Surrogate-model predictions

At the ML-estimated r2SCAN+rVV10 level, Pm-3m TmIn3(110) on Pnma PtSi(101) shows a work of separation of 2.41 J/m².
According to ML-estimated r2SCAN+rVV10, tetragonal MoO2(100) grown on trigonal MgI2(0001) (remark: this method failed a lab check: work of separation) has a work of separation of 0.2 J/m².
According to ML-estimated r2SCAN+rVV10, cubic CdTe(100) grown on cubic TbNiSb(100) has a work of separation of 1.36 J/m².
According to ML-estimated r2SCAN+rVV10, P4/nmm PrSF(001) on I-42d MgGeP2(110) has a work of separation of 0.7 J/m².
According to ML-estimated r2SCAN+rVV10, P63/mmc LiO(10-12) on Fm-3m PbS(100) has a work of separation of 0.9 J/m².
At the ML-estimated r2SCAN+rVV10 level, tetragonal TaRu(101) grown on cubic BaS(100) (remark: this method failed a lab check: work of separation) shows a work of separation of 1.56 J/m².
According to ML-estimated r2SCAN+rVV10, Fd-3m MgRh2O4(100) on Ima2 Ba2In2O5(100) has a work of separation of 3.78 J/m².
At the ML-estimated r2SCAN+rVV10 level, cubic YZn(100) grown on cubic AlAs(100) (remark: this method failed a lab check: work of separation) shows a work of separation of 2.81 J/m².
At the ML-estimated r2SCAN+rVV10 level, cubic Cs(110) grown on orthorhombic Sc2S3(001) (remark: this method failed a lab check: work of separation) shows a work of separation of 0.74 J/m².
At the ML-estimated r2SCAN+rVV10 level, cubic Li(110) grown on orthorhombic SrHfO3(001) (remark: this method failed a lab check: work of separation) shows a work of separation of 1.13 J/m².
At the ML-estimated r2SCAN+rVV10 level, hexagonal NbN(10-12) grown on hexagonal WN(10-10) shows a work of separation of 3.7 J/m².
According to ML-estimated r2SCAN+rVV10, hexagonal C(0001) grown on rhombohedral KErTe2(10-11) (remark: this method failed a lab check: work of separation) has a work of separation of 0.23 J/m².
At the ML-estimated r2SCAN+rVV10 level, Fm-3m YB12(110) on R-3c NaNO3(10-11) (remark: this method failed a lab check: work of separation) shows a work of separation of 0.97 J/m².
At the ML-estimated r2SCAN+rVV10 level, Be(0001) on Ti2N(111) (anti-rutile structure) (remark: this method has passed no lab check, and failed one on pairs that react) shows a work of separation of 2.92 J/m².
At the ML-estimated r2SCAN+rVV10 level, orthorhombic Ru5Si3(010) grown on orthorhombic YGe3(010) shows a work of separation of 3.75 J/m².
According to ML-estimated r2SCAN+rVV10, cubic YRh2(110) grown on tetragonal IrO2(110) has a work of separation of 3.71 J/m².
According to ML-estimated r2SCAN+rVV10, orthorhombic SrSi6N8(010) grown on rhombohedral AlF3(01-12) has a work of separation of 1.59 J/m².
At the ML-estimated r2SCAN+rVV10 level, Pm-3m NdCd(111) on P-31m Ta2N(0001) shows a work of separation of 3.53 J/m².
According to ML-estimated r2SCAN+rVV10, cubic Ni3Si(111) grown on orthorhombic FeP2(001) (remark: this method failed a lab check: work of separation) has a work of separation of 3.34 J/m².
According to ML-estimated r2SCAN+rVV10, cubic NbRh3(110) grown on cubic HfN(100) has a work of separation of 3.45 J/m².
According to ML-estimated r2SCAN+rVV10, Fm-3m Co(100) on P4/mmm MnPt(101) has a work of separation of 4.07 J/m².
At the ML-estimated r2SCAN+rVV10 level, cubic Rh(100) grown on cubic Ir2P(100) shows a work of separation of 6.03 J/m².
According to ML-estimated r2SCAN+rVV10, a Pt(001)/BeAl2O4(101) stack (remark: this method failed a lab check: a work of adhesion's change between two substrates) has a work of separation of 1.72 J/m².
According to ML-estimated r2SCAN+rVV10, cubic Nb3Al2C(110) grown on cubic SrCl2(110) (remark: this method failed a lab check: work of separation) has a work of separation of 0.84 J/m².